Machine-learning estimates, not calculations

Crystal	Method	Remark	W_sep [J/m2]
P6/mmm CoSn(10-10)/P3_121 Se(10-10) interface	estimated r2SCAN+rVV10	this method failed a lab check: work of separation	1.81
Fm-3m Co2FeAl(100) on Cmmm Ta5B6(010)	estimated r2SCAN+rVV10	-	5.43
Pm-3m YMg(110) on Pm-3m Ti3AlC(100)	estimated r2SCAN+rVV10	-	2.4
P6_3mc CuI(10-10)/R-3m BaNiF6(11-20) interface	estimated r2SCAN+rVV10	-	0.59
Fm-3m ScN(100) on P42/mnm GeO2(100)	estimated r2SCAN+rVV10	-	0.83
Pnma CaZrO3(001)/Fd-3m ZnAl2O4(110) interface	estimated r2SCAN+rVV10	-	2.87
P63/mmc Zr3Al3C5(0001) on P63/mcm Y5Si3(0001)	estimated r2SCAN+rVV10	-	2.47
P2_13 PdGa(110)/Pm-3m YMg(110) interface	estimated r2SCAN+rVV10	-	2.91
P-6m2 TaN(10-10)/Pnnm RuAs2(101) interface	estimated r2SCAN+rVV10	this method failed a lab check: work of separation	1.36
Fm-3m CaF2(110)/F-43m BAs(110) interface	estimated r2SCAN+rVV10	-	0.31
P6_3/mmc WB2(0001)/P-3m1 La2O2S(01-11) interface	estimated r2SCAN+rVV10	this method failed a lab check: work of separation	1.71
Pm-3m Sc3InN(110)/R-3 ScCl3(0001) interface	estimated r2SCAN+rVV10	this method failed a lab check: work of separation	0.77
Cmmm BiTi8O7(010)/Cmc2_1 BaZnF4(110) interface	estimated r2SCAN+rVV10	this method failed a lab check: work of separation	0.92
Pb(111) on a ZnF2(110) (rutile type) substrate	estimated r2SCAN+rVV10	this method failed a lab check: a work of adhesion's change between two substrates	0.43
I4/mmm In(110) on P21/m TaS3(10-2)	estimated r2SCAN+rVV10	-	0.46
P-3m1 Ti2O(10-10)/Fm-3m NiSi2(111) interface	estimated r2SCAN+rVV10	-	3.93
Pm-3n Nb3Te(111) on P-3m1 Sm2O2S(0001)	estimated r2SCAN+rVV10	this method failed a lab check: work of separation	2
I4/m Zr5Te4(110)/P-3m1 AgScSe2(10-12) interface	estimated r2SCAN+rVV10	this method failed a lab check: work of separation	0.81
P6_3/mmc PtSb(10-10)/Fm-3m MgS(100) interface	estimated r2SCAN+rVV10	this method failed a lab check: work of separation	0.28
P3_121 Te(10-10)/P6_3/mmc CaIn2P2(0001) interface	estimated r2SCAN+rVV10	-	0.98
R-3 CaSnO3(10-14)/Fd-3m Si(100) interface	estimated r2SCAN+rVV10	-	1.77
Ibam Na3AgO2(001)/Fm-3m MgSe(100) interface	estimated r2SCAN+rVV10	-	0.48
P21/m Pt6Si5(001) on I4/mcm Zr2Ni(211)	estimated r2SCAN+rVV10	-	4.21
P-62m Pd2Si(11-21)/P6_3/mmc TaS2(0001) interface	estimated r2SCAN+rVV10	-	1.18
P-3m1 PtTe2(0001)/Pm-3m ThRh3(100) interface	estimated r2SCAN+rVV10	-	2.5
Pnma BaBr2(100)/Fd-3m Gd2Ti2O7(100) interface	estimated r2SCAN+rVV10	-	0.8
K(110) on TiAl-ended Ti3AlN(111) (antiperovskite structure)	estimated r2SCAN+rVV10	this method has passed no lab check, and failed one on pairs that react	1.02
Fd-3m LuIr2(110) on P63/mmc Ru(0001)	estimated r2SCAN+rVV10	-	4.36
I4/mmm WSi2(110)/Pnma CuSbS2(001) interface	estimated r2SCAN+rVV10	this method failed a lab check: work of separation	1.37
F-43m BeTe(100)/Pnnm RuP2(101) interface	estimated r2SCAN+rVV10	-	1.72
P2_1/m Pt6Si5(001)/R-3 Ba2BiSbO6(01-12) interface	estimated r2SCAN+rVV10	this method failed a lab check: work of separation	1.47
P6_3mc ZnO(0001)B/Cmcm InVO4(010) interface	estimated r2SCAN+rVV10	-	1.88